# Machine-learning estimates for materials that may not exist (not first-principles results)

[ML-r2SCAN] Co7Si3Ru5Rh [Pbam]: estimated band gap = 0.00 eV
[ML-r2SCAN+rVV10] monoclinic In4 Mg3 Te9 [No. 5]: shear modulus = 13.5 GPa
[ML-r2SCAN] trigonal Ag2 Ba5 Bi1 Mg14 Sb2 [No. 156]: plasma frequency = 2.20 eV
[ML-r2SCAN+rVV10] amorphous Zr19As8Se56Ta17 (remark: a learned potential made the glass): formation energy = -0.99 eV/atom
[ML-r2SCAN+rVV10] orthorhombic In1 Sc1 Te3 [No. 36], calculated at 300 K: isotopically pure lattice thermal conductivity = 2.68 W/(m K)
[ML-r2SCAN] tetragonal Cu4 Pd8 Sr1 [No. 139]: shear modulus = 43.9 GPa
[ML-r2SCAN+rVV10] Al-Y-Ca-O-N glass (cation ratio Al:Y:Ca = 41:34:25, N/(N+O) = 0.38) (remark: a learned potential made the glass): formation energy = -2.64 eV/atom
[ML-r2SCAN+rVV10] film of P(010) on MgGeN₂(100) (remark: this method failed a lab check): work of separation = 0.79 J/m²
[ML-r2SCAN+rVV10] orthorhombic Cd1 K1 Rb1 Sn1 Te4 [No. 23]: bulk modulus = 19.1 GPa
[ML-DD-r2SCANH with spin-orbit coupling] tetragonal Ag1 In1 Mg1 O4 Zn1 [No. 82]: estimated band gap = 2.24 eV
[ML-r2SCAN] Al-Si-O-N glass (cation ratio Al:Si = 59:41, N/(N+O) = 0.16) (remark: a learned potential made the glass): static dielectric constant = 7.24
[ML-r2SCAN] GdPuB8Os2 [R-3m]: estimated band gap = 0.00 eV
[ML-r2SCAN] boron in aluminum at 800 K: free energy of segregation to grain boundaries = -0.77 eV
[ML-r2SCAN+rVV10 with HSE06 band edges] P42/mnm MgTa2O6(100) on P-3m1 Pr2O2Se(0001) (remark: 4f levels left out): valence offset (film less substrate) = -2.32 eV
[ML-PBEsol] orthorhombic N2 Te3 Y4 [No. 58]: bulk modulus = 57 GPa
[an ML model of the study of adsorption in HSE06+D4 (starting from r2SCAN+rVV10's structures)] Ti2PN [Cmcm], (010) surface: adsorption energy of O by HSE06+D4 = -0.19 eV